These calculated values have been blurred a little, so none is exact.

Checked the approximate r²SCAN E(d = 3.11 Å) − E(nearest pair) for q = -1 (lowest found) for the ($\mathrm{C_{N}}$–$\mathrm{Hf_{Si}}$) defect complex in β-Si$_3$N$_4$ (#176) and got -0.75 eV.
Turning to Cu migration by the vacancy mechanism in ZnS (F-43m, zinc-blende, on Zn's site, paired with a vacancy of Zn, charge -2, unpaired electrons: 1), the approximate HSE max. E$_{TS}$ over solute jumps amounts to about 0.87 eV.
Q: What is the approximate HSE binding energy of the complex (positive means attraction) for E$_F$ at the VBM for the ($\mathrm{B_{Si}}$–$\mathrm{P_{Ge}}$) defect complex in zinc-blende SiGe (ordered alloy) (remark: B_Si–P_Ge(0) can rearrange into a lower defect; B_Si(-1) can rearrange into a lower defect)? A: about -0.1 eV.
When the ($\mathrm{Lu_{Hf}}$–$\mathrm{Y_{Hf}}$) defect complex in monoclinic HfO$_2$ (#14) (remark: the host may rearrange around Lu_Hf–Y_Hf(+1)) is treated with approximate HSE, the E$_{CBM}$ - E(+/0) is about 5.07 eV.
Within approximate HSE, the E(4+/2+) - E$_{VBM}$ for the ($\mathrm{As_{N}}$–$\mathrm{Li_{Ga}}$) defect complex in Ga1 N1 (remark: As_N–Li_Ga(+4) can rearrange into a lower defect; As_N–Li_Ga(+4) may not be converged; As_N–Li_Ga(+2) can rearrange into a lower defect; As_N–Li_Ga(+2) has rearranged away from the named sites; As_N–Li_Ga can rearrange into a lower defect; a lower state of As_N–Li_Ga(+4) may be missing) comes to about 0.4 eV.
If you need the binding energy of the complex (positive means attraction) for ($\mathrm{B_{Ga}}$-$\mathrm{B_{Ga}}$)$^{•}$ formed from $\mathrm{B_{Ga}}^{×}$ + $\mathrm{B_{Ga}}^{•}$ for B on Ga's site next to B on Ga's site in wurtzite GaN (P63mc), approximate r²SCAN gives 0.9 eV.
The binding energy of the complex (positive means attraction) for neutral pair from neutral constituents that approximate HSE assigns to the ($\mathrm{S_{O}}$–$\mathrm{Si_{Hf}}$) defect complex in monoclinic HfO$_2$ (remark: a level of S_O–Si_Hf may be missing) is 1.8 eV.
If you need the ΔE$_v$ (DyCl$_3$ relative to La$_2$Zr$_2$O$_7$) for a film of orthorhombic DyCl$_3$ (021) on cubic La$_2$Zr$_2$O$_7$ (110) (remark: 4f levels left out), approximate r²SCAN+rVV10 with HSE06 band edges gives about -0.22 eV.
Here the E(2+/0) - E$_{VBM}$ for P on Si's site next to P on Si's site in ZrSiO4 (I41/amd) is given by approximate PBE0 as about 5.83 eV.
